Neural-network predictions for possibly hypothetical materials (not first-principles results)

V7Er (P4/mmm) by ML-PBEsol+SOC -> electrical resistivity at 300 K 104 micro-ohm cm
Ir6CoCr5 (Immm) by ML-r2SCAN -> electrical resistivity at 300 K 27.0 micro-ohm cm
Ba3Si (Fm-3m) by ML-PBEsol -> electrical resistivity at 300 K 133 micro-ohm cm
MoSc3C3 (Cmcm) by ML-r2SCAN -> electrical resistivity at 300 K 69 micro-ohm cm
Hf4UC5 (R-3m) by ML-PBEsol+SOC -> electrical resistivity at 300 K 29.1 micro-ohm cm
LaIrSi3 (I4mm) by ML-PBEsol+SOC -> electrical resistivity at 300 K 28.3 micro-ohm cm
Sn4Pd (Ccce) by ML-PBEsol+SOC -> electrical resistivity at 300 K 28.3 micro-ohm cm
ZrPdN2 (P4/mmm) by ML-r2SCAN -> electrical resistivity at 300 K 29.3 micro-ohm cm
Pb3Zr5O (P6_3/mcm) by ML-r2SCAN -> electrical resistivity at 300 K 82 micro-ohm cm
YFe3Si6Mo5 (P4_12_12) by ML-r2SCAN -> electrical resistivity at 300 K 139 micro-ohm cm
Hf6V2Cu5Au9 (Pm-3m) by ML-r2SCAN -> electrical resistivity at 300 K 57 micro-ohm cm
Dy5Mo2Sn9 (Immm) by ML-r2SCAN -> electrical resistivity at 300 K 106 micro-ohm cm
MoSc4N5 (I4/m) by ML-r2SCAN -> electrical resistivity at 300 K 54 micro-ohm cm
Fe9Ti2Al (R-3m) by ML-r2SCAN -> electrical resistivity at 300 K 36.2 micro-ohm cm
SrCaAlB2Pd4Pt (P4/mmm) by ML-r2SCAN -> electrical resistivity at 300 K 24.2 micro-ohm cm
Ba2Ca3PbN3 (P-6m2) by ML-r2SCAN -> electrical resistivity at 300 K 79 micro-ohm cm